Estimates, from a fitted model

For each compound: ML-estimated θ_D [kelvins]; ML-estimated bulk modulus B [gigapascals]; ML-estimated melting temperature T_m [kelvin]
FeGd3C = 229 63 1388
HgAgIn3Zn2Se8 = 189 40.8 1163
BiAgMn = 150 52 858
GaK = 194 17.1 802
Ba0.95Sr0.05Pb3 = 131 33.5 1019
Cu2VSi2 = 444 151 1388
Sc5MgIn4 = 278 66 1555
Zn1.2Pt0.8 = 292 152 1333